## Ni₃MnO₄ [I4/mmm], (312) facet, from the bulk band edges
ML-HSE06 hybrid DFT results
ionization potential: 4.75 eV

## BaSrBeAsP [Cmc2₁], (100) facet, from the bulk band edges
ML-r²SCAN+rVV10 results
ionization potential: 3.43 eV

## Rb2SCl6 [Fm-3m], (331) surface, from the bulk band edges
ML-HSE06 hybrid DFT results
ionization potential: 7.14 eV

## CaZnS₂ [P3m1], (112̄0) facet, from the bulk band edges
ML-r²SCAN+rVV10 results
ionization potential: 5.14 eV

## TeMoO6 [Amm2], (010) surface, from the bulk band edges
ML-r2SCAN meta-GGA results
ionization potential: 9.02 eV

## CsNdTe₂ [P6₃/mmc], (0001) facet, from the bulk band edges
ML-HSE06 hybrid DFT results
remark: 4f levels left out
ionization potential: 1.97 eV

## CoCO3 [R-3c], (11-20) surface, from the bulk band edges
ML-HSE06 hybrid DFT results
ionization potential: 7.81 eV

## KZnAs [P63/mmc], (11-20) surface, from the bulk band edges
ML-HSE06 hybrid DFT results
ionization potential: 3.98 eV

## Sn₂WO₅ [P2₁/c], (010) facet, from the bulk band edges
ML-HSE06 hybrid DFT results
ionization potential: 6.36 eV

## Tl₃Cu₃V₂S₈ [C2], (201) facet, from the bulk band edges
ML-r2SCAN meta-GGA results
ionization potential: 5.18 eV

## Ba₃Cu₂O₅ [Immm], (112) facet, from the bulk band edges
ML-r2SCAN meta-GGA results
ionization potential: 3.83 eV

## Ba₂Cu(AsO₄)₂ [C2/m], (110) facet, from the bulk band edges
ML-r2SCAN meta-GGA results
ionization potential: 5.66 eV

## ScAs [F4̄3m], (110) facet, from the bulk band edges
ML-r²SCAN+rVV10 results
ionization potential: 5.30 eV

## Na₈V₂Fe₃O₁₁ [P2₁/c], (100) facet, from the bulk band edges
ML-r2SCAN meta-GGA results
ionization potential: 2.49 eV

## ordered Mg₂SnTe₁.₅Se₁.₅ [P2₁/c], (102̄) facet, from the bulk band edges
ML-HSE06 hybrid DFT results
ionization potential: 4.63 eV

## Cu₃PdO₄ [Fmmm], (117) facet, from the bulk band edges
ML-r²SCAN+U results
ionization potential: 5.50 eV